Crystal  Symmetry  Method  R at λ = 550 nm [%]
orthorhombic In<sub>3</sub>SrBi<sub>2</sub>  Pmc2<sub>1</sub>, orthorhombic  ML-r2SCAN+rVV10  64
tetragonal MgTa<sub>2</sub>Ru<sub>5</sub>B<sub>2</sub>  P4/mbm, tetragonal  ML-DFT-r2SCAN  52
monoclinic Ti<sub>3</sub>WB<sub>4</sub>  Pm, monoclinic  ML-DFT-r2SCAN  50
tetragonal Hf<sub>2</sub>Co<sub>2</sub>NiIrRh<sub>2</sub>  P-42m, tetragonal  ML-DFT-r2SCAN  54
hexagonal Al<sub>5</sub>Cu  P-62m, hexagonal  ML-DFT-r2SCAN  87
VMo3  P4/mmm  ML-DFT-r2SCAN  59
monoclinic PdAuZnGa  C2/m, monoclinic  ML-DFT-r2SCAN  62
cubic SrCaMgZn  F-43m, cubic  ML-DFT-r2SCAN  60
hexagonal CaZn<sub>3</sub>Pt<sub>3</sub>  P6<sub>3</sub>/m, hexagonal  ML-r2SCAN+rVV10  60
La2Ir5SnB2  P4/mbm  ML-DFT-r2SCAN  47
tetragonal Ba<sub>2</sub>Pd<sub>5</sub>Si<sub>3</sub>  P4mm, tetragonal  ML-DFT-r2SCAN  51
orthorhombic CoNb<sub>2</sub>  Cmcm, orthorhombic  ML-DFT-r2SCAN  61
orthorhombic TiNb<sub>5</sub>Ba<sub>6</sub>  Immm, orthorhombic  ML-DFT-r2SCAN  51
monoclinic Ge<sub>2</sub>Au<sub>2</sub>Mn<sub>7</sub>  C2/m, monoclinic  ML-DFT-r2SCAN  51
monoclinic ZnInPt<sub>4</sub>  C2/m, monoclinic  ML-DFT-r2SCAN  58
CuGa2Se  P3m1  ML-r2SCAN+rVV10  46
cubic Li<sub>4</sub>V<sub>5</sub>Fe<sub>6</sub>Rh<sub>3</sub>  F-43m, cubic  ML-DFT-r2SCAN  59
orthorhombic RhPtPd<sub>6</sub>  Fmmm, orthorhombic  ML-DFT-r2SCAN  72
Ru3Ir  Pm-3m  ML-DFT-r2SCAN  75
hexagonal HoCr<sub>6</sub>Ge<sub>6</sub>  P6/mmm, hexagonal  ML-DFT-r2SCAN  48
tetragonal Y<sub>2</sub>ZnSnC  P4/mmm, tetragonal  ML-DFT-r2SCAN  48
orthorhombic Ti<sub>2</sub>AgGa<sub>3</sub>  Imm2, orthorhombic  ML-DFT-r2SCAN  47
orthorhombic Rh<sub>2</sub>TlAs<sub>2</sub>  Amm2, orthorhombic  ML-DFT-r2SCAN  50
monoclinic Zn<sub>5</sub>SbSe<sub>4</sub>  P2<sub>1</sub>/c, monoclinic  ML-r2SCAN+rVV10  28